Output of a DFT surrogate for known or invented materials (not calculations):

Calculations on Mn and Zn on each other's sites in manganese zinc arsenide Mn3ZnAs (Pm-3m) (charge: 0) with ML-r2SCAN meta-GGA yield an energy required to interchange two atoms on nearby lattice sites of 0.87 eV.
With ML-r2SCAN meta-GGA, we obtain for P and Rh on each other's sites in RhSi3P3 (P21) (charge: 0) an energy required to interchange two atoms on nearby lattice sites of 2.97 eV.
Calculations on Bi and Fe on each other's sites in La7Fe16CoBi8N8 (Cmcm) (charge: 0) with ML-r2SCAN meta-GGA yield an energy required to interchange two atoms on nearby lattice sites of 2.59 eV.
Calculations on As and Al on each other's sites in vanadium aluminum arsenide V12Al3As (Pmmm) (charge: 0) with ML-r2SCAN meta-GGA yield an energy required to interchange two atoms on nearby lattice sites of 0.38 eV.